Properties predicted by machine learning for known or invented materials (not simulated directly)

ordered GeTe0.5Se0.5 (R3m), point defect Sn(Se)
functional: ML-HSE
remark: further charges may be stable
(0/+) charge transition level above the VBM: 0.01 eV

non-crystalline B50Hf36C14 (mass density 2.464 g cm⁻³)
functional: ML-r2SCAN+rVV10
remark: a learned potential made the glass
formation energy E_f: -0.41 eV per atom

Ta3C2P (P1)
functional: ML-r²SCAN
heat of formation: -0.77 eV per atom

Ba5CaO6 (C2/m), point defect V(O), at the allowed chemical potentials that minimize its formation energy
functional: ML-r2SCAN with HSE06 band edges
remark: further charges may be stable
defect formation energy with EF halfway between the VBM and CBM: -1.74 eV

Na2CaPbF6 (Fm-3m)
functional: ML-r²SCAN
me*: 1.09 m_e

In3NiAu2Zn3 (P-62m)
functional: ML-r²SCAN
predicted band gap Eg: 0.00 eV

non-crystalline As20Se4Te76
functional: ML-r2SCAN+rVV10
remark: a learned potential made the glass
Young's modulus of elasticity: 18.7 GPa

Re/BeTe(110) interface
functional: ML-r²SCAN
interfacial energy: 1.86 J m⁻²

film of K3Sb(0001) [P63/mmc] on InPS4(100) [I-4]
functional: ML-r2SCAN+rVV10
remark: this method failed a lab check
work of separation (WoS): 0.58 J m⁻²

Sr2CoTeO6 (111) surface (Fm-3m), from the bulk band edges
functional: ML-r2SCAN+U
ionization potential: 4.61 eV

Nb(100) contact to ML ZrS3
functional: ML-r2SCAN+rVV10
unrelaxed work of adhesion: 6.47 J m⁻²

Cs2NaGaP2 (C2/m)
functional: ML-HSE
predicted band gap Eg: 1.87 eV

La3Au8In3 (Immm), point defect V(Au) (q = 0), Au-rich conditions
functional: ML-r²SCAN
formation energy E_f: 0.76 eV

Zn0.8125Mg0.1875Se/Hg0.25Mg0.75S on Ge(110)
functional: ML-HSE06 + SOC
remark: this method failed a lab check
valence band offset ΔEv (positive if lower in Hg0.25Mg0.75S): 0.79 eV

largely disordered Y3Mg on amorphous ZrO2
functional: ML-r²SCAN
remark: a learned potential made the glass
unrelaxed W_sep: 4.67 J m⁻²

non-crystalline Zr17Se83
functional: ML-r²SCAN
remark: a learned potential made the glass
static relative permittivity εr: 12.5

SnSe2 (P-3m1), point defect Co(Sn)
functional: ML-r2SCAN+rVV10 with HSE06 band edges
remark: further charges may be stable
(-/0) charge transition level above the VBM: 0.77 eV

non-crystalline 31.8Y2O3-48.5SiO2-19.7Ta2O5 (mol%)
functional: ML-r²SCAN
remark: a learned potential made the glass
predicted bandgap energy with band tails included: 4.11 eV

Al4ZrO8 (F-43m)
functional: ML-HSE
predicted band gap Eg: 5.74 eV

NaF(100) [Fm-3m]/TmN(100) [Fm-3m] heterointerface
functional: ML-r2SCAN+rVV10 with HSE06 band edges
remark: 4f levels left out
valence band offset ΔEv (positive if lower in TmN): -5.95 eV

non-crystalline Y0.45Si0.3Al0.25O1.2N0.3
functional: ML-HSE
remark: a learned potential made the glass
predicted bandgap energy with band tails included: 4.42 eV

Fm-3m Cu(100) on R-3m MgCN2(01-12)
functional: ML-r2SCAN+rVV10 with HSE06 band edges
remark: this method failed a lab check
electron barrier height: 2.41 eV

non-crystalline 66.3GeO2-14.3B2O3-19.4ZrO2 (mol%)
functional: ML-r2SCAN+rVV10
remark: a learned potential made the glass
mass per unit volume: 3.66 g/cm³

HfZr3Sb (P-4m2)
functional: ML-r²SCAN
incompressibility: 108 GPa

Dy2GaSi (P21/m)
functional: ML-LDA
remark: 4f levels left out
predicted band gap Eg: 0.00 eV

PtSnNb (P2/m)
functional: ML-r²SCAN
elastic shear modulus: 51 GPa

non-crystalline 87HfO2-13In2O3 (mol%)
functional: ML-r2SCAN+rVV10
remark: a learned potential made the glass
formation energy E_f: -3.32 eV per atom

Ag3Sn3Hf2As6 (I-43m)
functional: ML-HSEsol
predicted band gap Eg: 0.64 eV

non-crystalline 73WO3-14ZrO2-13HfO2 (mol%)
functional: ML-r2SCAN+rVV10
remark: a learned potential made the glass
mass per unit volume: 5.69 g/cm³

P(NO3)3 (P21/c)
functional: ML-r2SCAN+rVV10
predicted band gap Eg: 3.10 eV

InAl4Se7 (Pmn21)
functional: ML-r2SCAN+rVV10
heat of formation: -0.87 eV per atom

Zn12Cu2NiS15 (Cm)
functional: ML-HSE
predicted band gap Eg: 1.10 eV